Estimates, from a fitted model

# ML-estimated stiffness coefficient C44 [GPa]; ML-estimated shear modulus [GPa]
Rb$_2$AgBiCl$_6$: 7.9 9
CsCdH$_3$: 10.2 11
Ce$_{0.7}$Eu$_{0.3}$O$_{1.925}$: 61 76
Hf$_6$Ga$_3$N$_{11}$: 106 110
Li$_{15}$Br$_6$NO$_7$: 25.2 21
Mn$_{1.4}$Ge$_{2.6}$: 49.1 59
Mo$_3$C$_7$: 220 230
HoAlCu2: 39.3 41